Estimated by a model fitted to DFT

According to estimated r²SCAN+rVV10, RuB$_2$(110) on a Nb$_4$AlC$_3$(0001) substrate has a work of separation of 5.24 J/m².

At the estimated r²SCAN+rVV10 level, the IrO$_2$(100)/Zn(0001) interface (remark: this method has passed no lab check, and failed one on pairs that react) shows a work of separation of 2.51 J/m².

At the estimated r²SCAN+rVV10 level, Ru$_7$B$_3$(10$\bar{1}$0) on a La$_2$SiO$_5$(10$\bar{1}$) substrate (remark: this method failed a lab check: work of separation) shows a work of separation of 1.55 J/m².

According to estimated r²SCAN+rVV10, Pnma IrSi(011) on Fd-3m ZrW2(100) has a work of separation of 4.88 J/m².

At the estimated r²SCAN+rVV10 level, P63/mmc Ti3Al(10-10) on R-3m MoB2(10-11) shows a work of separation of 5.54 J/m².

According to estimated r²SCAN+rVV10, TiB$_2$(10$\bar{1}$2) on a CoSi(100) substrate has a work of separation of 3.94 J/m².

According to estimated r²SCAN+rVV10, SrZnO$_2$(100) on a TiS$_2$(0001) substrate has a work of separation of 0.42 J/m².

According to estimated r²SCAN+rVV10, Fm-3m Ca(110) on I4/mmm Ba2PbO4(001) (remark: this method failed a lab check: work of separation) has a work of separation of 1.92 J/m².

At the estimated r²SCAN+rVV10 level, Cu$_3$TaSe$_4$(110) on a BiFeO$_3$(11$\bar{2}$0) substrate shows a work of separation of 0.94 J/m².

At the estimated r²SCAN+rVV10 level, ScTe(10$\bar{1}$0) on a Ge(111) substrate (remark: this method failed a lab check: work of separation) shows a work of separation of 1.02 J/m².

At the estimated r²SCAN+rVV10 level, I4/mmm Na4OI2(001) on I41/amd HfSiO4(110) shows a work of separation of 0.35 J/m².

At the estimated r²SCAN+rVV10 level, NbP(001) on a V$_5$Si$_3$(100) substrate shows a work of separation of 5.85 J/m².

According to estimated r²SCAN+rVV10, the Al$_2$SiO$_5$(001)/Au(111) interface (remark: this method failed a lab check: a work of adhesion's change between two substrates) has a work of separation of 0.65 J/m².

According to estimated r²SCAN+rVV10, SrCl$_2$(111) on a KLaTe$_2$(0001) substrate has a work of separation of 0.21 J/m².

At the estimated r²SCAN+rVV10 level, ZrRu(100) on a NbP(001) substrate shows a work of separation of 5.7 J/m².

According to estimated r²SCAN+rVV10, CoSn$_2$(100) on a CuSbS$_2$(001) substrate (remark: this method failed a lab check: work of separation) has a work of separation of 0.59 J/m².

At the estimated r²SCAN+rVV10 level, FeCo(110) on a LaOS(201) substrate (remark: this method failed a lab check: work of separation) shows a work of separation of 1.76 J/m².

At the estimated r²SCAN+rVV10 level, Cu(110) on a HfC(100) substrate shows a work of separation of 2.45 J/m².

At the estimated r²SCAN+rVV10 level, Mo(100) on a Mg(0001) substrate shows a work of separation of 2.67 J/m².

According to estimated r²SCAN+rVV10, the Mo-terminated Mo$_3$Si(001)/La(111) interface (remark: this method has passed no lab check, and failed one on pairs that react) has a work of separation of 2.96 J/m².

At the estimated r²SCAN+rVV10 level, P-3m1 SiTe2(01-11) on F-43m BP(110) (remark: this method failed a lab check: work of separation) shows a work of separation of 0.88 J/m².

According to estimated r²SCAN+rVV10, SrSnO$_3$(010) on a RuSe$_2$(100) substrate has a work of separation of 1.36 J/m².

According to estimated r²SCAN+rVV10, Ta$_3$AlC$_2$(0001) on a ZnCN$_2$(110) substrate (remark: this method failed a lab check: work of separation) has a work of separation of 1.56 J/m².

At the estimated r²SCAN+rVV10 level, Be(0001) on a V$_5$Si$_3$(101) substrate shows a work of separation of 3.3 J/m².